crystal & symmetry & functional & remark & result \\
\hline
amorphous Mg36As33La31 oxide & - & ML-r2SCAN meta-GGA & a learned potential made the glass & estimated gap with tail states 3.8 eV \\
Fe2MnSi & Fm-3m & ML-r2SCAN meta-GGA & - & mean linear thermal expansion at 300 K 9 ppm/K \\